Surrogate-model predictions

Within surrogate r2SCAN+rVV10, Ir(110) (Fm$\bar{3}$m) on a Hf(10$\bar{1}$0) (P6$_3$/mmc) substrate is found to have a separation work of 6.3 J m-2.
Ag(100) (Fm$\bar{3}$m) on a KErTe$_2$(10$\bar{1}$1) (R$\bar{3}$m) substrate was studied in surrogate r2SCAN+rVV10 (remark: this method failed a lab check: work of separation), where its separation work equals 0.6 J m-2.